# Predictions of a model fitted to DFT for materials that may not exist (not calculations)

Ti6ZnCu3Si6Pd2 (I4/mmm) by ML-r2SCAN => θ_Debye 510 K
PdPt₂Si₂ (P4/nmm, No. 129) by ML-r2SCAN => θ_Debye 301 K
Al₅MnZr₂ (Pbam, No. 55) by ML-r2SCAN => θ_Debye 535 K
Al₂Re₃Si₄ (Fmmm, No. 69) by ML-r2SCAN => θ_Debye 533 K